Approximate values: calculated results with some random noise added.

The segregation energy per defect obtained with approximate LDA (VASP, on a learned potential's structure) for a (10-15) grain boundary in Ru, second form, with O in hole 2 is about -2.2 eV.
In the approximate HSE06 description of Cl interstitial migration in orthorhombic Si$_2$N$_2$O (charge state -1), the migration barrier (along [0 0 1]) is about 0.66 eV.
In the approximate HSE06 description of the F-vacancy pair (F$_{O}$–V$_{Ge}$) in tetragonal GeO$_2$ (remark: F_O–v_Ge(+2) can rearrange into a lower defect; the host may rearrange around F_O–v_Ge(+2); a lower state of F_O–v_Ge(+2) may be missing; F_O–v_Ge(+1) can rearrange into a lower defect; the host may rearrange around F_O–v_Ge(+1); F_O–v_Ge can rearrange into a lower defect), the transition level below conduction band (+2/+1) is about 3.6 eV.
Going by approximate r2SCAN (VASP, relaxed, force limit: 0.01, k points: 4), the segregation energy from the bulk for B for Si in plane 3 (site 4, with 4 Si as neighbours) at a contact of amorphous Ti0.50Si0.50 on Si, sample 14 should be -0.4 eV.
The metastable transition level above valence band (+4/+3) for Al on Ti's site next to N on O's site in anatase TiO2 (I41/amd), according to approximate r2SCAN, is 1.4 eV.
In approximate r2SCAN, the segregation energy (from the interior of In0.5Ga0.5P) associated with Be_Al, Be_Ga or Be_In at the In$_{0.5}$Al$_{0.5}$P/In$_{0.5}$Ga$_{0.5}$P(001) interface (sheet concentration of 1.55×10¹⁴ atoms/cm²) is about 0.08 eV.
Using approximate HSE06, we find that the metastable transition level below conduction band (+6/+5) for the S-S pair (S$_{O}$–S$_{O}$) in monoclinic HfO$_2$ (remark: S_O–S_O(+6) may not be converged; the host may rearrange around S_O–S_O(+6); a level of S_O–S_O may be missing) is about 3.96 eV.
The unrelaxed work of separation obtained with approximate r2SCAN+rVV10 for a Co(10-10) contact to 1L MoS$_2$ is about 1.49 J/m².
Evaluating the electron barrier from the lower sheet into the upper for ZnPS3 on InSe with approximate r2SCAN+rVV10 with HSE06 band edges gives about 0.6 eV.
